Rough figures, taken from calculations and perturbed at random.

For the shift of the electron barrier for the In-on-Si defect in atomic layer 3 (site 4, next to 4 Si atoms) of the Si/amorphous Ti0.33Si0.67 junction, sample 2, the approximate r2SCAN (VASP, relaxed) value is about 0.40 eV.
Checked the approximate r2SCAN meta-GGA transition level above valence band (-3/-4) for F on O's site next to a vacancy of La in hexagonal La2O3 (P-3m1) (remark: F_O–v_La can rearrange into a lower defect) and got 3.40 eV.
The binding energy (positive if they attract) (between neutral defects) obtained with approximate HSE06 hybrid DFT for a nearest-neighbor V_Si–F_O pair in zircon-type ZrSiO4 (remark: F_O–v_Si can rearrange into a lower defect; v_Si(0) can rearrange into a lower defect; the host may rearrange around v_Si(0); v_Si can rearrange into a lower defect) is 6.20 eV.
For a system consisting of InxAl1−xP (x = 0.3125)/Zn0.25Mg0.75S0.875Te0.125, strained to Ge (110) (remark: this method failed a lab check: barrier for electrons), the approximate HSE06 + spin-orbit coupling electron barrier from the first layer into the second is 0.12 eV.
The approximate r2SCAN+rVV10 unrelaxed work of separation for the Ru(0001)/1L HfS2 junction is about 1.5 J/m².
Approximate HSE06 + spin-orbit coupling puts the electron barrier from the first layer into the second for Al0.875Ga0.125As/Al0.5Ga0.5As on GaAs(001) at 0.2 eV.
System: substitutional Sb on the N site at the In0.25Ga0.75N/GaN(0001) interface (2.85×10¹⁴ atoms/cm²); functional: approximate r2SCAN meta-GGA; segregation energy (from the interior of In0.25Ga0.75N): about -0.13 eV.
Approximate HSE06 hybrid DFT predicts the partition energy (inside In0.25Ga0.75As less inside GaAs) for Ge_Ga or Ge_In at the In0.25Ga0.75As/GaAs(001) interface (1.56×10¹⁴ atoms/cm²) to be about -0.1 eV.
The approximate r2SCAN+rVV10 with HSE06 band edges number for the electron barrier from the lower sheet into the upper of the 2D heterostructure BiOCl/PdS2 is about -0.4 eV.
For substitutional C on the As site at the Al0.25Ga0.75As/GaAs(001) interface (1.56×10¹⁴ atoms/cm²), the approximate r2SCAN meta-GGA energy relative to the main interface site (in place of As, in the second atomic layer of GaAs) is 0.12 eV.
